Surrogate-model predictions

crystal, space group, system, method, remark, result
4H-SiC, P63mc, Si on C's site next to interstitial Ni, ML-predicted HSE06, shallow levels aren't counted, transition level below conduction band (+2/+1) 2.49 eV
rutile (O₂Ti), -, (Fe(Ti)–Ca(Ti)) defect complex, ML-HSE06, shallow levels aren't counted, transition level below conduction band (+1/0) 2.86 eV
diamond cubic Si, Fd-3m, interstitial Na next to interstitial Na, ML-predicted HSE06, shallow levels aren't counted, transition level below conduction band (+2/0) 0.16 eV
2H-Se₂W, -, (S(Se)–Mg(W)) defect complex, ML-predicted HSE06, shallow levels aren't counted, transition level below conduction band (0/-1) 0.98 eV
wurtzite ZnO, P63mc, Ti on Zn's site next to interstitial Zn, estimated HSE06, shallow levels aren't counted, transition level below conduction band (+3/+2) 0.81 eV
α-quartz SiO2, P3221, Mg on Si's site next to interstitial Cu, estimated HSE06, shallow levels aren't counted, transition level below conduction band (0/-1) 4.95 eV
tetragonal O₃SrTi, -, (Cd(Ti)–C(Sr)) defect complex, estimated HSE06, shallow levels aren't counted, transition level below conduction band (-2/-4) 0.09 eV
2H-S₂W, P6₃/mmc, (N(S)–Be(W)) defect complex, estimated HSE06, shallow levels aren't counted, transition level below conduction band (0/-1) 1.26 eV